Machine-learning estimates, not calculations

We ran ML-estimated r2SCAN on Nb_La with a neighbouring V_La [-2] in hexagonal La2O3 and found that its migration energy is 2.37 eV. When Na migration by the vacancy mechanism in SiC [F-43m] (3C, on C's site, paired with a vacancy of C, charge +1) is calculated with surrogate r2SCAN, the migration barrier is 5.04 eV. When substitutional Hf on the Sc sublattice diffusing with a Sc vacancy in charge state -2 in Sc2O3 [Ia-3] (bixbyite) is calculated with ML-predicted r2SCAN, the kinetic barrier to long-range diffusion is 3.01 eV. We ran estimated r2SCAN on interstitial W diffusion in CdTe [F-43m] (zinc-blende, charge 0) and found that its diffusion barrier is 0.97 eV. When diffusing Ga interstitials in the -1 charge state in ZrO2 (monoclinic) is calculated with estimated r2SCAN, the hopping barrier for long-range diffusion is 2.23 eV. We ran surrogate r2SCAN on Hf in interstitial configuration [+4] in SnO (tetragonal) and found that its long-range migration barrier is 1.26 eV. When the In_N–V_N complex in TaN (WC-type) is calculated with surrogate r2SCAN, the kinetic barrier to long-range diffusion is 4.97 eV. We ran estimated r2SCAN on interstitial W atoms in charge state +1 in zinc-blende ZnS and found that its rate-limiting migration barrier is 1.02 eV. We ran ML-estimated HSE06 on the interstitial P atom in charge state -1 in bulk 2H-WSe2 and found that its activation energy for migration is 1.19 eV. We ran surrogate r2SCAN on Cl_int [+1] in rock-salt MgO and found that its activation energy for migration is 1.62 eV. When Fe migration by the vacancy mechanism in ZnO [P63mc] (wurtzite, on Zn's site, paired with a vacancy of Zn, charge -3) is calculated with estimated r2SCAN, the activation energy for migration is 0.98 eV. We ran surrogate r2SCAN on interstitial Bi atoms in charge state +5 in In2O3 (bixbyite) and found that its long-range migration barrier is 2.01 eV. When interstitial W diffusion in ZnTe [F-43m] (zinc-blende, charge +6) is calculated with estimated HSE06, the migration barrier is 1.84 eV. We ran estimated r2SCAN on Ru in interstitial configuration with charge +2 in polar orthorhombic HfO2 and found that its migration energy is 3.21 eV. When La_C with a neighbouring V_C in charge state 0 in C [Fd-3m] (diamond-cubic) is calculated with ML-estimated r2SCAN, the long-range migration barrier is 10.07 eV. When the +3 state of interstitial Lu in α-Al2O3 is calculated with estimated r2SCAN, the migration barrier is 3.94 eV. When Ba_Ga bound to a nearest-neighbour Ga vacancy with charge -4 in GaSb [F-43m] (zinc-blende) is calculated with ML-r2SCAN, the energy barrier for diffusion (excluding formation) is 2.24 eV. We ran ML-predicted r2SCAN on diffusing W interstitials in the +6 charge state in Y3Al5O12 (garnet) and found that its migration energy is 2.28 eV. We ran ML-HSE06 on Sb_i with charge -1 in quartz-type GeO2 and found that its migration barrier is 0.91 eV. We ran ML-predicted r2SCAN on Br migration by the interstitial mechanism in BeO [P63mc] (wurtzite, charge -1) and found that its migration energy is 0.96 eV. We ran estimated r2SCAN on S migration by the interstitial mechanism in InGaZnO4 [P2/m] (ordered crystalline, charge -2) and found that its kinetic barrier to long-range diffusion is 1.15 eV. We ran surrogate r2SCAN on the -1 state of I on interstitial sites in cubic BN and found that its migration barrier is 2.67 eV. We ran ML-estimated r2SCAN on the +4 state of Ti atom at an interstitial site in YOF [R-3m] (rhombohedral) and found that its migration barrier is 2.21 eV. When interstitial Ge with charge +2 in TiO2 [I41/amd] (anatase) is calculated with ML-predicted r2SCAN, the migration enthalpy is 1.13 eV.